The following values are all machine-learning estimates of the named functional's results, rather than calculations or measurements. Some random noise has been added.

Based on surrogate r2SCAN, the bulk-to-interface transfer energy (dopant energy at the best interface site minus that in the semiconductor) for the Ca/Si(110) interface with Zn on a host lattice site (remark: an idealized interface) is estimated at -1.51 eV.
If surrogate r2SCAN is used for one Se atom in place of a host Si atom placed at the Ir-on-Si(111) interface (remark: an idealized interface), the resulting segregation energy (best interface site versus semiconductor bulk, negative values favour pile-up) is -1.8 eV.
According to surrogate r2SCAN, the segregation energy per atom (most stable interface position minus a position inside the semiconductor) for the F_i defect at the amorphous Sc2O3/Si3Ge(001) interface (remark: an idealized interface; a learned potential made the glass) equals -1.6 eV.
The segregation energy (energy change on moving the dopant from inside the semiconductor to its most stable interface site) for one Ga atom in place of a host Si atom sitting between the Cu film and the Si(110) surface (remark: an idealized interface), according to surrogate r2SCAN, is -1.0 eV.
When a single Zn atom replacing Ge at the Ge(001) face beneath a layer of PdGe (remark: an idealized interface) is treated with surrogate r2SCAN, the dopant segregation energy (best interface site relative to the semiconductor interior, negative if the interface is preferred) is -0.8 eV.
Our surrogate r2SCAN estimate of the bulk-to-interface segregation energy for Al at an interstitial site at the interface of amorphous Dy2O3 on SiGe(001) (remark: an idealized interface; a learned potential made the glass) is about -5.61 eV.
Our surrogate r2SCAN estimate of the interfacial dopant segregation energy for one Mo atom in an interstitial position sitting between the V film and the Ge(001) surface (remark: an idealized interface) is about -4.2 eV.
Surrogate r2SCAN | the PdIn (CsCl type)/SiGe(001) interface with Cr at an interstitial site (remark: an idealized interface) | segregation energy (negative when the best interface site is more stable than a site inside the semiconductor) | -1.0 eV
